Surrogate-model predictions

Calculations on a BaMg<sub>2</sub>Bi<sub>2</sub>(10-11)/ZnO<sub>2</sub>H<sub>2</sub>(001) stack with surrogate r2SCAN+rVV10 yield an interfacial work of separation of 1.14 J/m2.